Estimated by a model fitted to DFT

We ran ML-predicted r²SCAN+rVV10 on TiB₂(101̄2) deposited on ScPt₃(100) and found that its work of separation is 4.65 J/m².
We ran ML-predicted r²SCAN+rVV10 on OsSb₂(010) deposited on SnS₂(0001) and found that its work of separation is 0.29 J/m².